Machine-learning estimates, not calculations

surrogate r2SCAN+rVV10 run on Pm-3m LuMg(100) on P4/nmm ThOTe(001) (remark: this method failed a lab check: work of separation) finished: W_sep = 1.36 J m⁻²
surrogate r2SCAN+rVV10 run on TiTe2(0001) (P-3m1) deposited on Ag2MoO4(111) (Fd-3m) (remark: this method failed a lab check: work of separation) finished: W_sep = 0.43 J m⁻²
surrogate r2SCAN+rVV10 run on PtGe2(110) (Pnnm) deposited on LaMg2(100) (Fd-3m) finished: W_sep = 2.84 J m⁻²
surrogate r2SCAN+rVV10 run on MoO2(010) (P2_1/c) deposited on Pt3Ge(101) (I4/mcm) finished: W_sep = 1.62 J m⁻²
surrogate r2SCAN+rVV10 run on Sc3InN(110) (Pm-3m) deposited on Ta6S(001) (C2/c) finished: W_sep = 3.37 J m⁻²
surrogate r2SCAN+rVV10 run on P-6m2 MoC(10-10) on Pca21 PtGeSe(010) (remark: this method failed a lab check: work of separation) finished: W_sep = 1.38 J m⁻²
surrogate r2SCAN+rVV10 run on P63/mmc Pt2B(0001) on Pm-3m BaMoO3(111) finished: W_sep = 3.35 J m⁻²
surrogate r2SCAN+rVV10 run on Fm-3m Pd(110) on Fm-3m Ni(100) finished: W_sep = 3.66 J m⁻²
surrogate r2SCAN+rVV10 run on PtIn2(110) (Fm-3m) deposited on Pt6Si5(001) (P2_1/m) finished: W_sep = 2.44 J m⁻²
surrogate r2SCAN+rVV10 run on W(110) (Im-3m) deposited on AlAs(100) (F-43m) (remark: this method failed a lab check: work of separation) finished: W_sep = 3.26 J m⁻²
surrogate r2SCAN+rVV10 run on NbIr(101) (P4/mmm) deposited on KErTe2(10-14) (R-3m) (remark: this method failed a lab check: work of separation) finished: W_sep = 1.58 J m⁻²
surrogate r2SCAN+rVV10 run on P-4m2 Ga2AsP(112) [zincblende (110)] on Ia-3 Pr2O3(110) finished: W_sep = 1.53 J m⁻²
surrogate r2SCAN+rVV10 run on Ag(001)–CdF2(110) (fluorite structure) interface (remark: this method failed a lab check: a work of adhesion's change between two substrates) finished: W_sep = 0.93 J m⁻²
surrogate r2SCAN+rVV10 run on PaAs(100) (Fm-3m) deposited on InSe(0001) (P6_3/mmc) (remark: this method failed a lab check: work of separation) finished: W_sep = 0.62 J m⁻²
surrogate r2SCAN+rVV10 run on PtTe(0001) (R-3m) deposited on Ti5Al2C3(0001) (R-3m) finished: W_sep = 2.71 J m⁻²
surrogate r2SCAN+rVV10 run on Fm-3m TiC(100) on Fm-3m CsH(110) (remark: this method failed a lab check: work of separation) finished: W_sep = 0.44 J m⁻²
surrogate r2SCAN+rVV10 run on HfO2(001) (P4_2/nmc) deposited on Zr3GeO8(101) (I-42m) finished: W_sep = 1.83 J m⁻²
surrogate r2SCAN+rVV10 run on P63/mmc Hf3Al3C5(0001) on P-62m Pd2Si(0001) finished: W_sep = 3.41 J m⁻²
surrogate r2SCAN+rVV10 run on P63/mmc Cd(0001) on P63/mcm Sc5Si3(10-10) finished: W_sep = 2.11 J m⁻²
surrogate r2SCAN+rVV10 run on LaSn3(110) (Pm-3m) deposited on TaO2(100) (P4_2/mnm) finished: W_sep = 1.07 J m⁻²
surrogate r2SCAN+rVV10 run on Mg(10-11) (P6_3/mmc) deposited on Ag(100) (Fm-3m) finished: W_sep = 1.99 J m⁻²
surrogate r2SCAN+rVV10 run on V8N(100) (P4_2/mnm) deposited on Sn(101) (I4_1/amd) finished: W_sep = 3.16 J m⁻²
surrogate r2SCAN+rVV10 run on AcOCl(001) (P4/nmm) deposited on InP(100) (F-43m) finished: W_sep = 0.66 J m⁻²
surrogate r2SCAN+rVV10 run on SrO(100) (Fm-3m) deposited on Sr2NBr(10-11) (R-3m) finished: W_sep = 0.33 J m⁻²